compound  space group  system  theory  result
BaMg2Al4SiO11  P1, #1  calculated at 300 K  ML-DFT-r2SCAN  monoisotopic lattice thermal conductivity 2.53 W/(m K)
Cd2BaO3  Imm2  -  ML-DFT-r2SCAN  lattice contribution to the thermal conductivity at 300 K (directional average, single isotope per element, r2SCAN + BTE) 3.8 W/(m K)
Ac5Gd5Y3Sc3O24  P2, #3  calculated at 300 K  ML-DFT-r2SCAN  monoisotopic lattice thermal conductivity 2.49 W/(m K)
Ga19As3S24  P21, #4  -  ML-DFT-r2SCAN  lattice contribution to the thermal conductivity at 300 K (directional average, single isotope per element, r2SCAN + BTE) 7.4 W/(m K)
Y5Mo2O12  C2, #5  temperature: 300  ML-r2SCAN+rVV10  lattice contribution to the thermal conductivity at 300 K (directional average, single isotope per element, r2SCAN + BTE) 8.1 W/(m K)
ZnGa2Te2Se2  P1, #1  calculated at 300 K  ML-r2SCAN+rVV10  monoisotopic lattice thermal conductivity 7.1 W/(m K)
Sr2LaAg2BiS6  P21/c, #14  calculated at 300 K  ML-DFT-r2SCAN  monoisotopic lattice thermal conductivity 0.85 W/(m K)
MgAl2TeS3  P1  at 300 K  ML-r2SCAN+rVV10  monoisotopic lattice thermal conductivity 8.2 W/(m K)
Li2Sc4W3N10  P-3m1, #164  calculated at 300 K  ML-DFT-r2SCAN  monoisotopic lattice thermal conductivity 9.7 W/(m K)
C4H8Br2CuN2O4  C2/c, #15  calculated at 300 K  ML-r2SCAN+rVV10  monoisotopic lattice thermal conductivity 1.26 W/(m K)
Y4CdTe4Se3  P3121, #152  calculated at 300 K  ML-r2SCAN+rVV10  monoisotopic lattice thermal conductivity 1.05 W/(m K)
Li2Y4As2W7O27  Cm  at 300 K  ML-DFT-r2SCAN  monoisotopic lattice thermal conductivity 2.33 W/(m K)